Estimates, from a fitted model

compound | ML-estimated band gap [eV]
Ge0.5Sn0.5V4S8 | 0.35
La₃CrGaS₇ | 1.45
Fm3̄m Rb₁.₂Na₀.₈IrF₆ | 2.06
R3̄ La₄Si₃S₆O₆ | 4.17
Cd₀.₃Zn₀.₇S₀.₅Se₀.₅ | 2.64
Br₀.₇₅Cl₀.₂₅ | 2.17
Rb₂BaGe₁.₈Sn₀.₂S₆ | 3.01
Ti₀.₈Sn₀.₂O₂ | 3.13
(NF₄)₂RuCl₆ | 2.50
Na₃Si₂Ga₃Cl₁₂Br₈ | 4.54
tetragonal double perovskite strontium iron niobate | 2.15
In₁.₉₈W₀.₀₂O₃ | 3.18
FeScO(AsO4) | 2.82
RbBr0.6Cl0.4 | 7.30
GaCuP₂Se₆ | 1.74
CoGd₂O₆Ti | 1.99
Cs₂PbI₀.₂F₅.₈ | 2.92
Ag₂Mg₂Se₃ | 1.75
YAgZrSe₄ | 1.20
KNa15Li2Sn3As10 | 0.97
B₂GeSe₅ | 2.04
Ag₃As₀.₀₈Bi₀.₉₂Se₃ | 1.36
Mg5B3IO9 | 5.53
Bi₃BMoO₉ | 2.69